Output of a DFT surrogate for materials that may not exist (not first-principles results).

Q: What does ML-r2SCAN with HSE06 band edges give for a film of Cu3Se2 on O-terminated diamond (100) (remark: this method failed a lab check)?
A: The φBn is 2.60 eV.

Task: estimate the ML-DFT (r2SCAN) result for crystalline Au3Ta on amorphous HfSiO4 with 7 O/nm² between them (remark: a learned potential made the glass; this method failed a lab check).
Answer: Φm,eff 5.68 eV

Task: estimate the ML-DFT (r2SCAN) result for the (010) facet of Bi3FeO6 (space group No. 36).
Answer: surface formation energy 0.37 J/m^2

Task: estimate the ML-DFT (r2SCAN) result for the (110) facet of ScP (space group No. 225).
Answer: vacuum work function 4.38 eV

Q: What does ML-DFT (r2SCAN) give for a dilute Nb solute in Ru (space group P63/mmc)?
A: The heat of solution ΔH_sol from the pure element is -0.55 eV.

Task: estimate the ML-DFT (r2SCAN) result for La2AlPW3O16 (space group No. 5).
Answer: effective mass of electrons 5.3 m₀

Task: estimate the ML-hybrid DFT (HSE06) result for Sr5O4(O2) (space group No. 12).
Answer: estimated Eg 4.66 eV

Q: What does ML-DFT (r2SCAN) give for CaZn2CdPO6 (space group No. 166)?
A: The shear modulus is 38.1 GPa.

Task: estimate the ML-DFT (r2SCAN) result for YN (space group No. 216).
Answer: shear modulus 33.7 GPa

Q: What does ML-r2SCAN+rVV10 give for the (100) surface of Zr3VAs3P2 (space group I41md)?
A: The surface formation energy is 1.32 J/m^2.

Q: What does ML-r2SCAN+U and HSE06 give for V2TiO4 (space group No. 62)?
A: The high-frequency dielectric constant is 5.93.

Task: estimate the ML-r2SCAN+rVV10 result for orthorhombic Co2Si (100) on a tetragonal SnO (001) substrate (remark: this method failed a lab check).
Answer: work of separation W_sep 2.16 J/m^2

Task: estimate the ML-r2SCAN+rVV10 with HSE06 band edges result for a Be-on-In antisite defect (Be_In) in BeIn4As4S (space group No. 160) (in the growth that favours it most) (remark: further charges may be stable).
Answer: formation energy ΔEf with the Fermi level at the center of the bandgap 0.34 eV

Task: estimate the ML-DFT (r2SCAN) result for the (101) surface of MgZn2CrN4 (space group I-42m).
Answer: surface formation energy 1.79 J/m^2

Task: estimate the ML-r2SCAN+rVV10 result for B-terminated TiB2 (0001) covered by Cu (111) (remark: this method failed a lab check).
Answer: work of separation W_sep 4.05 J/m^2

Task: estimate the ML-HSE06 with spin–orbit coupling result for GaSb/Hg0.5625Mg0.4375S grown on Al0.5625Ga0.4375Sb(001) (remark: this method failed a lab check).
Answer: ΔEv (GaSb relative to Hg0.5625Mg0.4375S) 1.49 eV

Q: What does ML-hybrid DFT (HSE06) give for Cl on O's site in PtP2O6 (space group Pmna) (remark: further charges may be stable)?
A: The charge-state transition level (+1/0) referenced to the VBM is 2.32 eV.

Q: What does ML-r2SCAN+rVV10 with HSE06 band edges give for Al-terminated LiAlO2 (101) covered by Ag (001)?
A: The φBn is 3.25 eV.

Task: estimate the ML-DFT (r2SCAN) result for Tl3VSe2S2 (space group No. 42).
Answer: enthalpy of formation -0.68 eV per atom

Q: What does ML-r2SCAN+rVV10 with HSE06 band edges give for R-3m As(0001) on R-3m KHoS2(10-14) (remark: this method failed a lab check; 4f levels left out)?
A: The φBn is 1.93 eV.

Q: What does ML-DFT (r2SCAN) give for non-crystalline Se-Sb-As-Ga (15 at.% Sb, 12 at.% As and 6 at.% Ga, balance Se) (remark: a learned potential made the glass)?
A: The static relative permittivity is 16.9.

Task: estimate the ML-DFT (r2SCAN) result for Ra4InSnAu2O8 (space group P-1).
Answer: effective mass of electrons 0.58 m₀

Q: What does ML-r2SCAN+rVV10 with HSE06 band edges give for hexagonal Ti (0001)/orthorhombic BaAu2P4 (001) (remark: this method failed a lab check)?
A: The φBn is 0.32 eV.

Task: estimate the ML-DFT (r2SCAN) result for ScAgNi4Zn2 (space group P4/mmm).
Answer: estimated Eg 0.00 eV

Task: estimate the ML-DFT (r2SCAN) result for a crystalline Mo3ZrN4/a-HfSiO4 stack (remark: a learned potential made the glass; this method failed a lab check).
Answer: Φm,eff 3.93 eV

Q: What does ML-r2SCAN+rVV10 give for BL FeSb2S4 (remark: this method failed a lab check)?
A: The ideal work of separation is 0.329 J/m^2.

Q: What does ML-r2SCAN on a learned potential's paths give for interstitial Au diffusion in SrAu3Ge (space group No. 129) (path: the easiest)?
A: The diffusion barrier is 0.10 eV.

Q: What does ML-r2SCAN+rVV10 with HSE06 band edges give for the Pd (110)/BiOBr monolayer junction (remark: this method failed a lab check)?
A: The φBn is -0.22 eV.

Task: estimate the ML-r2SCAN+rVV10 result for trigonal La2O3 (0001) on a hexagonal TaB2 (0001) substrate (remark: this method failed a lab check).
Answer: work of separation W_sep 2.25 J/m^2

Task: estimate the ML-DFT (r2SCAN) result for Zn2NiAs2 (space group No. 44).
Answer: Drude plasma energy ħΩ_p 4.30 eV

Q: What does ML-hybrid DFT (HSE06) give for a native Ge interstitial (Ge_i) in Ge2Bi6Pb3N2O13 (space group No. 4) (remark: further charges may be stable)?
A: The charge-state transition level (+1/0) referenced to the VBM is 2.19 eV.

Task: estimate the ML-r2SCAN+rVV10 result for tetragonal TiH2 (101) on a hexagonal SrAg5 (0001) substrate, lattice match 2 (remark: this method failed a lab check).
Answer: work of separation W_sep 1.66 J/m^2